Q: What does ML-r2SCAN+rVV10 give for PdSn4P2 (space group C222, orthorhombic)?
A: The estimated band gap is 0.00 eV.

Task: estimate the ML model of the study of a defect (r2SCAN, against HSE06's band edges) result for a Bi substitutional on Se in Cu3PSe2S2 (space group Pmn21, orthorhombic) (remark: further charges may be stable).
Answer: E_f(defect) at EF = (EV + EC)/2 for the most favorable chemical potentials 2.13 eV

Task: estimate the ML-r2SCAN+rVV10 with HSE06 band edges result for an Ag vacancy in LaSc2GaAg2Te7 (space group P1, triclinic) (remark: further charges may be stable).
Answer: acceptor level (0/-) above Ev 0.00 eV

Task: estimate the ML-r2SCAN+rVV10 result for a neutral Na vacancy in NaLiAg2I4 (space group I-4, tetragonal) (μ_Na at the Na-rich limit).
Answer: formation enthalpy 3.06 eV

Q: What does ML-r2SCAN+U give for V18In2CoAg3ClO51 (space group Pm, monoclinic)?
A: The estimated band gap is 0.47 eV.

Q: What does ML-r2SCAN with hybrid band edges give for a-Zr0.9Nb0.1O2.05 deposited on 1L MoS2 (remark: a learned potential made the glass; this method failed a lab check)?
A: The conduction-edge offset (barrier for electrons) is 1.56 eV.

Q: What does ML-r²SCAN give for phosphorus in palladium at 900 K?
A: The free energy change per solute atom on segregation from the bulk to grain boundaries is -1.24 eV.

Task: estimate the ML-r2SCAN+rVV10 result for a (110)-oriented In2SiTe4 surface (space group I-4, tetragonal).
Answer: E_vac − E_VBM 5.15 eV

Q: What does ML-r2SCAN+rVV10 with HSE06 band edges give for a Ga substitutional on Li in Li2AgSbS4 (space group I-4, tetragonal) (under the most favorable growth conditions for the defect) (remark: further charges may be stable)?
A: The defect formation enthalpy with the Fermi energy at midgap is 1.56 eV.

Q: What does ML-r²SCAN give for Sr4N2Se (space group P2/c, monoclinic)?
A: The average electron effective mass is 0.29 mₑ.

Task: estimate the ML-r²SCAN result for amorphous Si79La21 oxide (remark: a learned potential made the glass).
Answer: estimated electronic gap counting tail states 4.53 eV

Q: What does ML-GGA-PBEsol give for a (100)-oriented La3CuAu3 surface (space group Imm2, orthorhombic)?
A: The workfunction is 3.17 eV.

Task: estimate the ML-r2SCAN and HSE06 result for Cs2TiMo3O12 (space group C2, monoclinic).
Answer: ion-clamped dielectric constant 3.05

Q: What does ML-r²SCAN give for cadmium in titanium at 850 K?
A: The free energy change per solute atom on segregation from the bulk to grain boundaries is -0.25 eV.

Q: What does ML-r2SCAN+rVV10 give for MgAl2O4(110) (Fd-3m) on Cr3Si(110) (Pm-3n) (remark: this method failed a lab check)?
A: The interface separation energy is 2.64 J/m^2.

Q: What does ML-r²SCAN give for IrRh on a-SiO2 (remark: a learned potential made the glass)?
A: The work of separation with slabs frozen at the interface geometry is 0.56 J/m^2.

Q: What does ML-HSE06 with spin–orbit coupling give for In0.5625Al0.4375As0.875P0.125/Zn0.4375Cd0.1875Mg0.375Se, strained to Zn0.625Cd0.375Se (001) (remark: this method failed a lab check)?
A: The conduction band offset ΔEc (positive if lower in In0.5625Al0.4375As0.875P0.125) is 0.02 eV.

Task: estimate the ML-HSE result for a S substitutional on P in HgIn4P4Te (space group R3m, rhombohedral) (remark: further charges may be stable).
Answer: donor level (+/0) above Ev 0.68 eV

Task: estimate the ML-r2SCAN+rVV10 with HSE06 band edges result for P on the In site in ordered InAs0.5P0.5 (space group I-42d, tetragonal) (remark: further charges may be stable).
Answer: donor level (+/0) above Ev 0.85 eV

Q: What does ML-r2SCAN+D3 give for non-crystalline Se0.63Ge0.28Ga0.09 (remark: a learned potential made the glass)?
A: The energy of formation per atom is -0.27 eV/atom.

Q: What does ML-r²SCAN give for Sc6In6AgPt3Au2 (space group P-62m, hexagonal)?
A: The ΔHf is -0.84 eV/atom.

Q: What does ML-r2SCANh give for HfSn2S4 (space group Pbam, orthorhombic)?
A: The estimated band gap is 1.70 eV.

Task: estimate the ML-r2SCAN+rVV10 result for C2H3O7AsU (space group P21/c, monoclinic).
Answer: mh* 7.6 mₑ

Q: What does ML-r²SCAN give for Al4Ge2TeSe (space group I-42d, tetragonal)?
A: The ion-clamped dielectric constant is 9.5.

Q: What does ML-r²SCAN give for the RhSn–4H-SiC(000-1) interface?
A: The areal energy density of the interface is 1.30 J/m^2.

Task: estimate the ML-r²SCAN result for Mo3Cd on a-HfO2 (remark: a learned potential made the glass).
Answer: work of separation with slabs frozen at the interface geometry 1.25 J/m^2

Q: What does ML-r2SCAN and HSE06 give for NaNd2UO6 (space group P21/c, monoclinic)?
A: The ion-clamped dielectric constant is 3.86.

Task: estimate the ML-r²SCAN result for Zr5Ga2Co2CuNi6 (space group I4/mcm, tetragonal).
Answer: plasma frequency ωp 2.22 eV

Task: estimate the ML-r2SCAN with HSE06 band edges result for Se on Sb's site in Sr2YSbO6 (space group P21/c) (in the growth that favours it most) (remark: further charges may be stable).
Answer: defect formation enthalpy with the Fermi energy at midgap 1.07 eV

Task: estimate the ML-HSE result for Li8CdGa2Se5S (space group P-1, triclinic).
Answer: estimated band gap 2.30 eV

Q: What does an ML model of a dielectric-dependent hybrid with spin–orbit coupling give for SrZr0.5Ti0.5O3/BiAlO3, strained to LaGaO3 (001) (remark: this method failed a lab check)?
A: The valence band offset ΔEv (positive if lower in BiAlO3) is -0.80 eV.

Task: estimate the ML-r2SCAN+rVV10 result for a (10-1)-oriented ScHf2ZrP4 surface (space group P2/m, monoclinic).
Answer: workfunction 3.69 eV